Estimated by a model fitted to DFT

Task: estimate the ML-r2SCAN+rVV10 result for the Ti3AlN(111) (Pm-3m)/ScAlN2(100) (Pmc21) [wurtzite (11-20)] interface (remark: this method failed a lab check: work of separation).
Answer: work per unit area to separate the interface into two free surfaces 3.03 J/m²

Q: What does ML-r2SCAN+rVV10 give for the Ho(10-10) (P63/mmc)/CuAu(110) (P4/mmm) interface?
A: The work per unit area to separate the interface into two free surfaces is 3.33 J/m².

Q: What does ML-r2SCAN+rVV10 give for the WTe2(001) (Pmn21)/Os(0001) (P63/mmc) interface?
A: The work per unit area to separate the interface into two free surfaces is 1.57 J/m².

Task: estimate the ML-r2SCAN+rVV10 result for the HfRu(111) (Pm-3m)/TiRu(111) (Pm-3m) interface.
Answer: work per unit area to separate the interface into two free surfaces 6.74 J/m²

Task: estimate the ML-r2SCAN+rVV10 result for I4/mcm Mo5Si3(101) on Pnna SnWO4(010) (remark: this method failed a lab check: work of separation).
Answer: work per unit area to separate the interface into two free surfaces 1.78 J/m²

Q: What does ML-r2SCAN+rVV10 give for Fm-3m Ac(111) on Cmc21 Rb2S3(100) (remark: this method failed a lab check: work of separation)?
A: The work per unit area to separate the interface into two free surfaces is 2.52 J/m².

Q: What does ML-r2SCAN+rVV10 give for the Zr2Si(211) (I4/mcm)/Mo2GaC(0001) (P63/mmc) interface?
A: The work per unit area to separate the interface into two free surfaces is 4.7 J/m².

Task: estimate the ML-r2SCAN+rVV10 result for I4/mmm KAgO(110) on I4/mmm K2HgO2(110).
Answer: work per unit area to separate the interface into two free surfaces 0.69 J/m²

Q: What does ML-r2SCAN+rVV10 give for the V3Sb(110) (Pm-3n)/Os(0001) (P63/mmc) interface?
A: The work per unit area to separate the interface into two free surfaces is 5.86 J/m².

Task: estimate the ML-r2SCAN+rVV10 result for the SrAs(10-10) (P-62m)/ZnCN2(110) (I-42d) interface.
Answer: work per unit area to separate the interface into two free surfaces 0.95 J/m²

Task: estimate the ML-r2SCAN+rVV10 result for Fm-3m Ni(100) on P42/mmc PtS(101) (remark: this method failed a lab check: work of separation).
Answer: work per unit area to separate the interface into two free surfaces 2.91 J/m²

Task: estimate the ML-r2SCAN+rVV10 result for Pbam Ru5Si3(110) on P21/c LaVO4(010) (remark: this method failed a lab check: work of separation).
Answer: work per unit area to separate the interface into two free surfaces 0.99 J/m²

Task: estimate the ML-r2SCAN+rVV10 result for the Th(111) (Fm-3m)/Er(0001) (P63/mmc) interface.
Answer: work per unit area to separate the interface into two free surfaces 2.5 J/m²

Task: estimate the ML-r2SCAN+rVV10 result for the Nb3S4(11-20) (P63/m)/CdCN2(01-12) (R-3m) interface (remark: this method failed a lab check: work of separation).
Answer: work per unit area to separate the interface into two free surfaces 0.71 J/m²

Q: What does ML-r2SCAN+rVV10 give for the Sc5Si3(10-10) (P63/mcm)/Au(110) (Fm-3m) interface?
A: The work per unit area to separate the interface into two free surfaces is 3.51 J/m².

Q: What does ML-r2SCAN+rVV10 give for the NbSi2(0001) (P6222)/Ni(100) (Fm-3m) interface?
A: The work per unit area to separate the interface into two free surfaces is 4.99 J/m².

Task: estimate the ML-r2SCAN+rVV10 result for the NdCd(100) (Pm-3m)/Au(110) (Fm-3m) interface.
Answer: work per unit area to separate the interface into two free surfaces 3.4 J/m²

Q: What does ML-r2SCAN+rVV10 give for the Zr2Ni(101) (I4/mcm)/W(110) (Pm-3n) interface?
A: The work per unit area to separate the interface into two free surfaces is 4.61 J/m².

Task: estimate the ML-r2SCAN+rVV10 result for the AlAs(100) (F-43m)/Th2N2Te(102) (I4/mmm) interface.
Answer: work per unit area to separate the interface into two free surfaces 1.33 J/m²

Task: estimate the ML-r2SCAN+rVV10 result for the CoAl(111) (Pm-3m)/Co(111) (Fm-3m) interface.
Answer: work per unit area to separate the interface into two free surfaces 4.11 J/m²

Task: estimate the ML-r2SCAN+rVV10 result for the CuGaSe2(110) (I-42d)/SiGe(110) (F-43m) interface.
Answer: work per unit area to separate the interface into two free surfaces 1.86 J/m²

Task: estimate the ML-r2SCAN+rVV10 result for I-43d Y2C3(100) on P4/nmm PrOCl(001) (remark: this method failed a lab check: work of separation).
Answer: work per unit area to separate the interface into two free surfaces 0.63 J/m²

Task: estimate the ML-r2SCAN+rVV10 result for P4/mmm MnPt(001) on Fm-3m K2SiF6(111) (remark: this method failed a lab check: work of separation).
Answer: work per unit area to separate the interface into two free surfaces 0.28 J/m²

Q: What does ML-r2SCAN+rVV10 give for the Au(111) (Fm-3m)/Pt2Si3(0001) (P63/mmc) interface?
A: The work per unit area to separate the interface into two free surfaces is 2.24 J/m².

Q: What does ML-r2SCAN+rVV10 give for I-42m Ag2BaGeS4(100) on P63/mmc YSF(0001)?
A: The work per unit area to separate the interface into two free surfaces is 0.58 J/m².

Q: What does ML-r2SCAN+rVV10 give for the Sr2GeSe4(100) (Ama2)/PbS(110) (Fm-3m) interface?
A: The work per unit area to separate the interface into two free surfaces is 0.63 J/m².

Task: estimate the ML-r2SCAN+rVV10 result for the Hf2Te(001) (C2/m)/Ni2Si(001) (Pnma) interface.
Answer: work per unit area to separate the interface into two free surfaces 2.19 J/m²

Q: What does ML-r2SCAN+rVV10 give for the Be(0001) (P63/mmc)/BaAl2O4(0001) (P6322) interface (remark: this method failed a lab check: work of separation)?
A: The work per unit area to separate the interface into two free surfaces is 1.19 J/m².

Task: estimate the ML-r2SCAN+rVV10 result for the NbC(100) (Fm-3m)/RhSi(110) (P213) interface.
Answer: work per unit area to separate the interface into two free surfaces 2.42 J/m²

Q: What does ML-r2SCAN+rVV10 give for the Au(111) (Fm-3m)/MgPd(110) (Pm-3m) interface?
A: The work per unit area to separate the interface into two free surfaces is 2.74 J/m².

Task: estimate the ML-r2SCAN+rVV10 result for the Cu2HgSiTe4(001) (I-42m)/InGaAs2(001) (P-4m2) [zincblende (100)] interface.
Answer: work per unit area to separate the interface into two free surfaces 0.89 J/m²

Q: What does ML-r2SCAN+rVV10 give for the LaCuOS(101) (P4/nmm)/GeSe(100) (Pnma) interface?
A: The work per unit area to separate the interface into two free surfaces is 0.71 J/m².